Machine-learning estimates, not calculations

Task: estimate the ML-estimated HSE06 result for Ba on In's site next to Cd on Ga's site in CuAu-I ordered InGaAs2 (an ordered alloy) (remark: shallow levels aren't counted).
Answer: thermodynamic 0/-1 level above the valence band 0.31 eV

Task: estimate the surrogate r2SCAN result for Zr interstitial, q = +4 in GaSb (zinc-blende).
Answer: migration barrier 1.76 eV

Task: estimate the ML-HSE06 result for the 1NN complex of I substituting for O with the Mn interstitial in anatase TiO2.
Answer: binding energy associated with I_O(+1) + Mn_i(+4) → I_O–Mn_i(+5) -0.59 eV

Q: What does ML-predicted HSE06 give for Mg in place of one Si atom next to substitutional Te on the C sublattice in 4H-SiC (space group P63mc) (remark: shallow levels aren't counted)?
A: The transition level above valence band (+1/0) is 0.52 eV.